These calculated values have been blurred a little, so none is exact.

Based on approximate r2SCAN+rVV10 with HSE06 band edges, the E_v(HfSe3) - E_v(SnSe2) for a SnSe2/HfSe3 heterobilayer (remark: this method failed a lab check: barrier for holes) is estimated at 0.73 eV.
Estimated E_v(GeI2) - E_v(LaOCl) for a LaOCl/GeI2 heterobilayer (remark: this method failed a lab check: barrier for holes) (approximate r2SCAN+rVV10 with HSE06 band edges): 1.32 eV.
Here the E_v(Mo0.25W0.75Te2) - E_v(ZrSe2) for a ZrSe2/W0.75Mo0.25Te2 heterobilayer (remark: unreliable, as it has next to no gap; this method failed a lab check: barrier for holes) is given by approximate r2SCAN+rVV10 with HSE06 band edges as about 1.14 eV.
Result for HfNI on MoSe2 (remark: this method failed a lab check: barrier for holes), approximate r2SCAN+rVV10 with HSE06 band edges level, E_v(MoSe2) - E_v(HfNI): about -0.41 eV.
In the approximate r2SCAN+rVV10 with HSE06 band edges description of SrFI on HfSe3 (remark: this method failed a lab check: barrier for holes), the E_v(HfSe3) - E_v(SrFI) is about 1.76 eV.
At the approximate r2SCAN+rVV10 with HSE06 band edges level, the E_v(MoSi2N4) - E_v(HfS3) for HfS3 on MoSi2N4 (remark: this method failed a lab check: barrier for holes) is 1.0 eV.
Estimated E_v(WSe2) - E_v(PdSe2) for a PdSe2/WSe2 heterobilayer (remark: this method failed a lab check: barrier for holes) (approximate r2SCAN+rVV10 with HSE06 band edges): 0.85 eV.
